{"compound": "amorphous Ti61Ta32Cu7 oxide", "method": "ML-r2SCAN meta-GGA", "remark": "a learned potential made the glass", "static dielectric constant": 25.6}
{"compound": "amorphous Sn39Zr30Zn22Ga9 oxide", "method": "ML-r2SCAN meta-GGA", "remark": "a learned potential made the glass", "static dielectric constant": 16.6}
{"compound": "a-Ta2O5-Al2O3-WO3 (molar ratio 63.9:21.3:14.8)", "method": "ML-r2SCAN meta-GGA", "remark": "a learned potential made the glass", "static dielectric constant": 14.2}
{"compound": "a-Ta0.64Bi0.36O1.11N0.68", "method": "ML-r2SCAN meta-GGA", "remark": "a learned potential made the glass", "static dielectric constant": 27.5}
{"compound": "amorphous Sn67Se21Hf12 oxide", "method": "ML-r2SCAN meta-GGA", "remark": "a learned potential made the glass", "static dielectric constant": 14.0}
{"compound": "a-S58Ge36Sb6", "method": "ML-r2SCAN meta-GGA", "remark": "a learned potential made the glass", "static dielectric constant": 12.8}
{"compound": "amorphous Sn55Al28Si17 oxide", "method": "ML-r2SCAN meta-GGA", "remark": "a learned potential made the glass", "static dielectric constant": 11.2}
{"compound": "a-Y0.44Zn0.34Si0.22O0.58N0.58", "method": "ML-r2SCAN meta-GGA", "remark": "a learned potential made the glass", "static dielectric constant": 16.9}
{"compound": "amorphous Te87Si13 oxide", "method": "ML-r2SCAN meta-GGA", "remark": "a learned potential made the glass", "static dielectric constant": 19.9}
{"compound": "a-S56P22Te22", "method": "ML-r2SCAN meta-GGA", "remark": "a learned potential made the glass", "static dielectric constant": 12.0}
{"compound": "a-Al2O3-SiO2-B2O3 (molar ratio 46.4:40:13.6)", "method": "ML-r2SCAN meta-GGA", "remark": "a learned potential made the glass", "static dielectric constant": 6.20}
{"compound": "amorphous TiO2/P2O5-doped SiO2 (6.1 mol% TiO2 and 1.5 mol% P2O5)", "method": "ML-r2SCAN meta-GGA", "remark": "a learned potential made the glass", "static dielectric constant": 4.03}
{"compound": "amorphous Si54N34C12 at 2.666 g/cm³", "method": "ML-r2SCAN meta-GGA", "remark": "a learned potential made the glass", "static dielectric constant": 11.6}
{"compound": "amorphous Si58Al19Zr12Ta11 oxide", "method": "ML-r2SCAN meta-GGA", "remark": "a learned potential made the glass", "static dielectric constant": 6.36}
{"compound": "a-ZrO2-ZnO-SnO2 (molar ratio 54:34:12)", "method": "ML-r2SCAN meta-GGA", "remark": "a learned potential made the glass", "static dielectric constant": 19.8}
{"compound": "a-HfO2-GeO2-Y2O3 (molar ratio 66:27.7:6.4)", "method": "ML-r2SCAN meta-GGA", "remark": "a learned potential made the glass", "static dielectric constant": 15.7}
{"compound": "a-B2O3-SiO2-TiO2-WO3 (molar ratio 43.9:24.5:24.5:7.2)", "method": "ML-r2SCAN meta-GGA", "remark": "a learned potential made the glass", "static dielectric constant": 5.42}
{"compound": "a-SnO2-In2O3-Ga2O3-Nb2O5 (molar ratio 67.5:19.9:7.9:4.6)", "method": "ML-r2SCAN meta-GGA", "remark": "a learned potential made the glass", "static dielectric constant": 15.4}
{"compound": "a-Zn0.95Si0.05O0.54N0.34", "method": "ML-r2SCAN meta-GGA", "remark": "a learned potential made the glass", "static dielectric constant": 13.5}
{"compound": "a-Se43As41Te8S8", "method": "ML-r2SCAN meta-GGA", "remark": "a learned potential made the glass", "static dielectric constant": 12.5}
{"compound": "a-Ge46Sb25Se16Te13", "method": "ML-r2SCAN meta-GGA", "remark": "a learned potential made the glass", "static dielectric constant": 29.8}
{"compound": "a-Hf0.55Al0.45O0.96N0.54", "method": "ML-r2SCAN meta-GGA", "remark": "a learned potential made the glass", "static dielectric constant": 17.1}
{"compound": "amorphous Ti77Zn23 oxide", "method": "ML-r2SCAN meta-GGA", "remark": "a learned potential made the glass", "static dielectric constant": 28.5}
{"compound": "a-Te34Si27Mg24Y15", "method": "ML-r2SCAN meta-GGA", "remark": "a learned potential made the glass", "static dielectric constant": 15.9}
{"compound": "a-Zn34C29H22N15 (density 2.764 g/cm³)", "method": "ML-r2SCAN meta-GGA", "remark": "a learned potential made the glass", "static dielectric constant": 12.1}
{"compound": "amorphous Al42Ni39B19 oxynitride with 16% N", "method": "ML-r2SCAN meta-GGA", "remark": "a learned potential made the glass", "static dielectric constant": 9.0}
{"compound": "amorphous Zn68W20H12 oxide", "method": "ML-r2SCAN meta-GGA", "remark": "a learned potential made the glass", "static dielectric constant": 12.8}
{"compound": "amorphous Ge24Se53Te23", "method": "ML-r2SCAN meta-GGA", "remark": "a learned potential made the glass", "static dielectric constant": 11.3}
{"compound": "amorphous Sb27Ge32S33Te8", "method": "ML-r2SCAN meta-GGA", "remark": "a learned potential made the glass", "static dielectric constant": 24.8}
{"compound": "amorphous Nb66La17Bi13Si4 oxide", "method": "ML-r2SCAN meta-GGA", "remark": "a learned potential made the glass", "static dielectric constant": 23.4}
{"compound": "a-As58In21Se21", "method": "ML-r2SCAN meta-GGA", "remark": "a learned potential made the glass", "static dielectric constant": 19.6}
{"compound": "amorphous N55Y45 at 2.539 g/cm³", "method": "ML-r2SCAN meta-GGA", "remark": "a learned potential made the glass", "static dielectric constant": 18.0}